Estimates, from a fitted model

Columns: ML-estimated energy gap [electron volts]; ML-estimated volume per atom [Å³]; ML-estimated incompressibility [gigapascals]
NaP₃Sn₃ | 1.4 25.2 34.2
AlSi | 0.79 18.38 83
In₀.₄Al₀.₆Sb | 1.3 30.8 54
Cl₂Mn₃O₁₀Se₄ | 3.9 15.92 40.9
LaGaSe3 | 1.7 25.6 57
HoAgTe2 | 1.2 29.1 45.2
Ga₁.₉₇Si₀.₀₃O₃ | 5.1 10.49 187
Cs₂Se₄Zn₃ | 3.2 28.8 26.3
AsSSmZn | 1.5 22.3 70
FePRhS₄ | 1.5 19.11 45.5
CaO₆Rh₂ | 0.46 12.26 111
ScBi₀.₂Gd₀.₈O₃ | 4.4 12.79 172
Cs3CeGe2Cl10 | 2.9 32.4 18.8
H₆TeC₄S₆ | 2.8 16.26 9.6
Lu2CoIrO6 | 0.63 11.29 188
La0.9408Nd0.0392FeO3 | 2.1 12.15 169
Si₀.₉₂Ge₀.₀₈O₂ | 7.9 12.79 44.7
W₀.₉₉V₀.₀₁S₂ | 2.0 17.75 57
CuFPS₂ | 2.6 18.53 27.0
Sc0.51Gd3.49S6 | 2.0 22.1 84
AgAsRbS₄ | 2.2 26.0 18.8
Cd₃As₁.₇P₀.₃ | 0.12 24.8 58
Cd5NiO6 | 2.1 12.41 151
AsGdOSe₂ (P4/nmm) | 1.0 21.2 61